## amorphous S28In19Se47P6
ML-r²SCAN+rVV10 results
remark: a learned potential made the glass
formation energy per atom (E_form): -0.3 eV/atom

## a-Si0.59Al0.41O1.59N0.14
ML-r²SCAN+rVV10 results
remark: a learned potential made the glass
formation energy per atom (E_form): -2.8 eV/atom

## amorphous Ti73Zr27 oxynitride with 39% N
ML-r²SCAN+rVV10 results
remark: a learned potential made the glass
formation energy per atom (E_form): -2.6 eV/atom

## a-B68H32 (mass density 1.914 g cm⁻³)
ML-r²SCAN+rVV10 results
remark: a learned potential made the glass
formation energy per atom (E_form): 0.1 eV/atom

## a-Ge19P36Se45 (at.%)
ML-r²SCAN+rVV10 results
remark: a learned potential made the glass
formation energy per atom (E_form): 0.0 eV/atom

## a-Hf0.84Zr0.11La0.05O0.97N0.67
ML-r²SCAN+rVV10 results
remark: a learned potential made the glass
formation energy per atom (E_form): -2.9 eV/atom

## amorphous Zn67Ge21Ga12 oxide
ML-r²SCAN+rVV10 results
remark: a learned potential made the glass
formation energy per atom (E_form): -1.7 eV/atom

## amorphous Ca87Ti5Zr8
ML-DFT-r2SCAN results
remark: a learned potential made the glass
formation energy per atom (E_form): 0.1 eV/atom

## amorphous La78Y22 oxide
ML-r²SCAN+rVV10 results
remark: a learned potential made the glass
formation energy per atom (E_form): -3.7 eV/atom

## a-SiO2–HfO2–Y2O3 (45.9 mol% SiO2, 36.5 mol% HfO2, 17.6 mol% Y2O3)
ML-r²SCAN+rVV10 results
remark: a learned potential made the glass
formation energy per atom (E_form): -3.5 eV/atom

## a-Ta2O5–HfO2–Al2O3 (84.1 mol% Ta2O5, 13.1 mol% HfO2, 2.8 mol% Al2O3)
ML-r²SCAN+rVV10 results
remark: a learned potential made the glass
formation energy per atom (E_form): -3.1 eV/atom

## a-Ga2O3–In2O3–Al2O3–SnO2 (22.1 mol% Ga2O3, 22.1 mol% In2O3, 19.7 mol% Al2O3, 36.1 mol% SnO2)
ML-r²SCAN+rVV10 results
remark: a learned potential made the glass
formation energy per atom (E_form): -2.2 eV/atom

## amorphous Zn41In34Se25 oxide
ML-r²SCAN+rVV10 results
remark: a learned potential made the glass
formation energy per atom (E_form): -1.6 eV/atom

## Ni57Ba43 metallic glass (at.%, mass density 2.567 g cm⁻³)
ML-r²SCAN+rVV10 results
remark: a learned potential made the glass
formation energy per atom (E_form): 0.0 eV/atom

## a-SiO2–TiO2 (57 mol% SiO2, 43 mol% TiO2)
ML-r²SCAN+rVV10 results
remark: a learned potential made the glass
formation energy per atom (E_form): -3.1 eV/atom

## Fe75Si5B20 metallic glass (at.%)
ML-DFT-r2SCAN results
remark: a learned potential made the glass
formation energy per atom (E_form): 0.0 eV/atom